Formula; Space group; Functional; E [GPa]
Cu7Pd; R-3m; ML-r²SCAN; 158
H2C2N; C2221; ML-r²SCAN+rVV10; 15
Al4CuLi3O8; P1; ML-r²SCAN; 151
Ba3V4Ag3; P21/m; ML-LDA; 38